Machine-learning estimates, not calculations

When the Al5C3N (0001)/AgCoO2 (0001) interface is calculated with surrogate r2SCAN+rVV10, the W_sep is 1.85 J m-2.